Estimated by a model fitted to DFT

LuPd(100)/yttrium monosilicide (111) by ML-predicted r²SCAN+rVV10 → work of interfacial separation 2.55 J/m²
Pm-3m ScPt(110) on Pm-3m YbPd(111) by ML-predicted r²SCAN+rVV10 → work of interfacial separation 2.54 J/m²
Cmcm CaTi2O4(021) on P63/mmc Co(0001) by ML-predicted r²SCAN+rVV10 → work of interfacial separation 3.48 J/m²
barium zirconate (110)/silver indium sulfide (101) by ML-predicted r²SCAN+rVV10 → work of interfacial separation 0.98 J/m²
barium(110)/Ta-terminated tantalum nitride (0001) (ε-TaN structure) by ML-predicted r²SCAN+rVV10 (remark: this method has passed no lab check, and failed one on pairs that react) → work of separation (WoS) 2.62 J/m²
platinum(100)/tetrapalladium sulfide (110) by ML-predicted r²SCAN+rVV10 → work of interfacial separation 3.93 J/m²
Cmcm NbB(111) on P4/mcc NbTe4(111) by ML-predicted r²SCAN+rVV10 → work of interfacial separation 2.06 J/m²
zinc germanium phosphide (100)/zinc oxide (112̄0) by ML-predicted r²SCAN+rVV10 → work of interfacial separation 1.47 J/m²
pentatungsten trisilicide (110)/molybdenum phosphide (101̄0) by ML-predicted r²SCAN+rVV10 → work of interfacial separation 3.38 J/m²
Fm-3m Ir2P(100) on R-3m PdCoO2(0001) by ML-predicted r²SCAN+rVV10 → work of interfacial separation 4.9 J/m²
FeNi₃(100)/tribarium silicate (001) by ML-predicted r²SCAN+rVV10 (remark: this method failed a lab check: work of separation) → work of interfacial separation 1.17 J/m²
molybdenum monocarbide (101̄1)/platinum(111) by ML-predicted r²SCAN+rVV10 → work of interfacial separation 4.34 J/m²
HoHg(110)/Ba₂ZnSb₂(010) by ML-predicted r²SCAN+rVV10 (remark: this method failed a lab check: work of separation) → work of interfacial separation 1.05 J/m²
bismuth indate (100)/AlO₂H(100) by ML-predicted r²SCAN+rVV10 → work of interfacial separation 0.96 J/m²
P63/mmc Ta2AlC(0001) on P4/mmm MnPd(110) by ML-predicted r²SCAN+rVV10 → work of interfacial separation 4.37 J/m²
ThGe(100)/monoclinic gallium oxide (100) by ML-predicted r²SCAN+rVV10 (remark: this method failed a lab check: work of separation) → work of interfacial separation 0.86 J/m²
platinum silicide (101)/YGe(001) by ML-predicted r²SCAN+rVV10 → work of interfacial separation 2.15 J/m²
ZrNi₃(0001)/titanium dioxide (101) (P4₂/mnm) by ML-predicted r²SCAN+rVV10 (remark: this method failed a lab check: work of separation) → work of interfacial separation 2.27 J/m²
Fd-3m HfW2(100) on Fm-3m HoAs(100) by ML-predicted r²SCAN+rVV10 → work of interfacial separation 2.55 J/m²
fcc cobalt(110)/rhodium(100) by ML-predicted r²SCAN+rVV10 → work of interfacial separation 4.33 J/m²
magnesium fluoride (110)/HfPdSn(100) by ML-predicted r²SCAN+rVV10 → work of interfacial separation 0.81 J/m²
CuRhO₂(011̄2)/gallium antimonide (100) by ML-predicted r²SCAN+rVV10 → work of interfacial separation 1.35 J/m²
iridium(001)/potassium chloride (001) (rock salt type) by ML-predicted r²SCAN+rVV10 (remark: this method failed a lab check: a work of adhesion's change between two substrates) → work of separation (WoS) 0.51 J/m²
rubidium iodide (100)/rhombohedral lanthanum aluminate (101̄4) by ML-predicted r²SCAN+rVV10 → work of interfacial separation 0.37 J/m²
cesium(100)/HoMg(100) by ML-predicted r²SCAN+rVV10 → work of interfacial separation 0.57 J/m²
nickel antimonide (101̄1)/Sr₃Sn₂O₇(100) by ML-predicted r²SCAN+rVV10 (remark: this method failed a lab check: work of separation) → work of interfacial separation 1.05 J/m²
ThRh₃(100)/thorium monoselenide (100) by ML-predicted r²SCAN+rVV10 → work of interfacial separation 4.05 J/m²
Ir₂Si(010)/Sc₃InN(100) by ML-predicted r²SCAN+rVV10 → work of interfacial separation 3.95 J/m²
Ir₃Ge₇(110)/AuZn(110) by ML-predicted r²SCAN+rVV10 → work of interfacial separation 2.37 J/m²
Pnnm CrB4(100) on Cmcm ScSi(001) by ML-predicted r²SCAN+rVV10 → work of interfacial separation 3.71 J/m²
antimony(0001)/antimony telluride (0001) by ML-predicted r²SCAN+rVV10 (remark: this method failed a lab check: work of separation) → work of interfacial separation 0.39 J/m²
potassium bromate (112̄0)/Bi₂GeO₅(110) by ML-predicted r²SCAN+rVV10 → work of interfacial separation 0.42 J/m²